Machine-learning estimates, not calculations

We ran estimated HSE06 on the interstitial S atom with charge +1 in β-Si3N4 and found that its energy barrier for diffusion (excluding formation) is 0.76 eV. When vacancy-mediated Lu_Ti (V_Ti partner) with charge -5 in TiO2 in I41/amd (anatase) is calculated with ML-predicted r2SCAN, the migration enthalpy is 2.4 eV. We ran ML-r2SCAN on the -2 state of vacancy-mediated W_Al (V_Al partner) in α-Al2O3 and found that its diffusion barrier is 2.94 eV. We ran ML-predicted HSE06 on Au on interstitial sites [+3] in LiTaO3 (rhombohedral) and found that its migration barrier is 1.91 eV. We ran ML-predicted HSE06 on interstitial Mn diffusion in LaAlO3 in R-3c (rhombohedral, charge 0) and found that its migration enthalpy is 1.46 eV. When interstitial Bi [+3] in AlN (wurtzite) is calculated with ML-r2SCAN, the activation energy for migration is 1.69 eV. When I atom at an interstitial site with charge -1 in SiGe in F-43m (ordered zinc-blende) is calculated with ML-predicted r2SCAN, the activation energy for migration is 1.41 eV. We ran ML-r2SCAN on N_S–V_S pair, q = -1 in zinc-blende ZnS and found that its migration energy is 2.61 eV. We ran ML-predicted HSE06 on Cr_i in charge state +2 in SnO in P4/nmm (tetragonal) and found that its migration barrier is 0.72 eV. When mobile interstitial Pd [+2] in La2O3 (hexagonal) is calculated with ML-predicted HSE06, the activation energy for migration is 1.43 eV. We ran ML-estimated HSE06 on interstitial Co atoms in the +3 charge state in crystalline InGaZnO4, with Ga and Zn ordered in rows and found that its energy barrier for diffusion (excluding formation) is 1.15 eV. We ran surrogate r2SCAN on Te migration by the vacancy mechanism in CoSi2 in Fm-3m (fluorite-type, on Si's site, paired with a vacancy of Si) and found that its migration barrier is 2.34 eV.